Compound; Space group; Theory; Mean electron mass [electron masses]
orthorhombic H13C12BrN2O2; Pmn21, No. 31; ML-r2SCAN; 6
orthorhombic Au5 Cs7 O2; Immm, No. 71; ML-r2SCAN; 0.5
triclinic Ge1 O5 Sc2; P-1, No. 2; ML-r²SCAN+U; 1.1
CaPd(SeO3)2; C2/c; ML-r2SCAN; 4
orthorhombic K3 N2 O5 Rb1; Immm, No. 71; ML-r2SCAN; 6
GaNbO4; P2/c; ML-r2SCAN; 1.3
Y3BiS6; R-3; ML-r2SCAN; 1.5
Rb3Zr2Mn2Rh15S30; Pmna; ML-r2SCAN; 1.8
tetragonal Co1 Cr6 O19 V1 Zn4; I41md, No. 109; ML-r²SCAN+U; 8
LaNbO3(CoO3); P-1; ML-r2SCAN; 16
monoclinic Li3 O6 W2 Zn1; C2/m, No. 12; ML-r²SCAN+U; 2.5
CaBaNiTe3; Cmcm; ML-r²SCAN+rVV10; 1.2
KPaOBr4; C2; ML-r²SCAN+rVV10; 37
rhombohedral Mn3 O13 Pb4 Te1; R3m, No. 160; ML-r2SCAN; 0.8
monoclinic At1 Cu2 H4 P5 S8; C2/c, No. 15; ML-r²SCAN+rVV10; 2.0
triclinic Hf1 O8 Ti1 Zr2; P-1, No. 2; ML-r2SCAN; 6